ML-r2SCAN+rVV10 with HSE06 band edges gives a NbBO4 (110) (I41/amd)/thallium hexachloroplatinate (110) (Fm-3m) heterostructure, lattice match 3 a valence offset (film less substrate) of -1.52 eV.
ML-r2SCAN+rVV10 with HSE06 band edges predicts that a Ge4As2Te7 (0001) (R-3m)/silicon (100) (Fd-3m) heterostructure, lattice match 4 has a valence offset (film less substrate) of 0.63 eV.
ML-r2SCAN+rVV10 with HSE06 band edges gives a magnesium silicide (111) (Fm-3m)/Ca2ZnN2 (001) (I4/mmm) heterostructure a valence offset (film less substrate) of 0.92 eV.
ML-r2SCAN+rVV10 with HSE06 band edges gives a silicon (100) (Fd-3m)/boron nitride (0001) (P63/mmc) heterostructure a valence offset (film less substrate) of 1.85 eV.
ML-r2SCAN+rVV10 with HSE06 band edges gives a tin selenide (010) (Cmcm)/strontium sulfide (100) (Fm-3m) heterostructure a valence offset (film less substrate) of 1.47 eV.
ML-r2SCAN+rVV10 with HSE06 band edges predicts that Pna21 ZnSiN2(010) on R-3c LaAlO3(10-14) has a valence offset (film less substrate) of 1.44 eV.
ML-r2SCAN+rVV10 with HSE06 band edges predicts that a lead titanate (100) (Pm-3m)/magnesium hydride (100) (P42/mnm) heterostructure has a valence offset (film less substrate) of 0.08 eV.
ML-r2SCAN+rVV10 with HSE06 band edges predicts that P-3m1 BaMg2P2(0001) on P63mc BeO(10-10) has a valence offset (film less substrate) of 4.22 eV.